# Values estimated by a neural network for known or invented materials

ZnSb2 (No. 96) | ML-hybrid DFT (HSE06) | estimated band gap: 1.38 eV
Li2TiV2O6 (C2/m), (100) surface | ML-DFT (r2SCAN) | ionization potential: 3.04 eV
LaBO3(010) slab (No. 63), from the bulk band edges | ML-DFT (r2SCAN) | ionization potential: 6.53 eV
Sc (0001) coating on CaO (001) | ML-r2SCAN+rVV10 with HSE06 band edges | electron barrier height: 0.95 eV
Zr4C3As (No. 166) | ML-DFT (r2SCAN) | shear modulus G: 133 GPa
BPO4 (No. 82), Be incorporated on the B sublattice, growth conditions most conducive to defect formation | ML-r2SCAN with HSE06 band edges (remark: further charges may be stable) | ΔHf (EF = E_VBM + Eg/2): -0.75 eV
La13Gd3Cd3Sb2O30 (No. 2) | ML-r2SCAN+U | mh: 5.3 m0
interface of Sr0.5Pb0.5SnO3 with SrSnO3, coherently strained to (001)-oriented CaSnO3 | an ML model of a dielectric-dependent hybrid with spin–orbit coupling (remark: this method failed a lab check) | VBO (Sr0.5Pb0.5SnO3 relative to SrSnO3): 1.31 eV